Surrogate-model predictions for possibly hypothetical materials (not calculations)

CsKAs in R-3m was studied in ML-r2SCAN, where its mean lattice thermal conductivity with one isotope of each element at 300 K by the Boltzmann equation in r2SCAN equals 0.51 W/(m K).

Within ML-r2SCAN+rVV10, without spin-orbit coupling, over all directions, Ca2CdS3 in I41/amd is found to have a mean electron effective mass of 0.32 m_e.

a crystalline TaHfN$_2$/ZrO$_2$ stack was studied in ML-r2SCAN (remark: a learned potential made the glass), where its unrelaxed work of separation equals 1.39 J/m².

MgZn2Al in Cmcm was studied in ML-r2SCAN, where its plasma frequency equals 6.65 eV.

A (100)-oriented surface of Ti$_2$SiO$_6$ in P$\bar{1}$, #2 was studied in ML-r2SCAN, where its surface energy equals 0.56 J/m2.

Within ML-r2SCAN, a-SiCN:H (22 at.% Si, 16 at.% C, 11 at.% N and 51 at.% H, mass density 2.406 g cm⁻³) (remark: a learned potential made the glass) is found to have a static dielectric constant of 6.99.

Al$_{0.5}$Ga$_{0.5}$As$_{0.4375}$Sb$_{0.5625}$/Zn$_x$Mg$_{1-x}$Se (x = 0.625), coherently strained to (110)-oriented InP was studied in ML-HSE06 + SOC (remark: this method failed a lab check), where its electron barrier from the first layer into the second equals -0.45 eV.

Within ML-r2SCAN+U, La$_2$CaO$_3$F$_2$ in Cccm, #66 is found to have a hole mass of 2.20 m_e.

Within ML-HSE06, Ga2Te3 in Cc is found to have an estimated band gap of 1.29 eV.

Within ML-r2SCAN+rVV10 with HSE06 band edges, ZnTe(110) covered by HoAuSn(110) (remark: 4f levels left out) is found to have a valence offset (film less substrate) of 1.37 eV.

Ca$_2$AlCu$_{14}$Bi in P$\bar{6}$2m, #189 was studied in ML-r2SCAN+rVV10, where its shear modulus equals 39.4 GPa.

Within ML-r2SCAN+rVV10 with HSE06 band edges, IrGe(001) deposited on CaSe(100) (remark: this method failed a lab check) is found to have an electron barrier of 1.28 eV.

The Au_Ge–Ge_Au double antisite in Au$_2$ZrGe in P6$_3$/mmc, #194 (charge: 0) was studied in ML-r2SCAN, where its energy to exchange two nearby atoms equals 0.75 eV.

Within ML-r2SCAN, the (001) surface of GdGa2N3 in Cmc21 (from the bulk band edges) is found to have an ionization energy of 4.75 eV.

Within ML-HSE06 + SOC, In$_{0.9375}$Al$_{0.0625}$As$_{0.1875}$P$_{0.8125}$/Cd$_{0.625}$Mg$_{0.375}$S$_{0.6875}$Se$_{0.3125}$, coherently strained to (001)-oriented InP (remark: this method failed a lab check) is found to have an electron barrier from the first layer into the second of 0.11 eV.

Within ML-DD-RSH-CAM with spin-orbit coupling, ScMoN$_3$ in R3c, #161 is found to have an estimated band gap of 2.11 eV.